Estimates, from a fitted model

Columns: ML-estimated bulk modulus [GPa]; ML-estimated volume per atom [Å³ per atom]; ML-estimated total thermal conductivity [W/(m K)]
Cs2SeBr6 (Fm-3m) | 14.0 34 0.50
HfTiAlZr | 101 19.6 14
V0.1Cr0.9 | 182 12.1 45
Nb3Cr6Sb3Pd2O26 | 190 10.9 4.6
Ge7Ru3 (Im-3m) | 157 15.8 5.3
Dy4PtPd | 77 25 3.2
Cu3Zn2O5 | 100 10.8 4.9
KSi3 (I4/mcm) | 33.2 24 4.0
H4Ca3Ge2N6 (C2/m) | 63 12.3 7.4
Ba1.99Sr0.01ScCu3O6.85 | 110 13.1 4.5
Se0.24Te0.76 | 20.1 31 1.4
Ir2Mg2O7 | 192 10.5 7.2
BeGeAs2 | 78 19.6 37
Co0.99Rh0.01Pt4 | 256 14.3 46
Ni5Ce2 | 108 15.5 4.3
Sr2CoSe3S9 | 30.2 24 1.0
CoGe2P3 | 102 17.5 11
Mn2Fe3S12Si3 (Ia-3d) | 61 19.2 1.8
CdCo3F8 | 98 12.3 2.7
ScB0.8Si1.2 | 126 14.1 36
La8Ni18P11 | 123 15.9 8
KHf2N2 | 126 15.7 25
Rb2TeO4 | 32.9 19.5 1.5
In13.2Bi12.8S38 | 43.6 24 0.8
Na2MgO6Si2 | 75 12.1 2.7
Nd0.75Ti0.25 | 38.4 29 8
InAgI3Cl | 12.4 37 0.33
FeBi2 | 61 24 5.4
Cu5SeO7 | 85 12.0 2.5
Al0.8544B2Ga0.0356 | 169 8.7 140
Ir2PbN4 (P-1) | 156 13.0 13
NbSbO5 | 135 12.2 6.1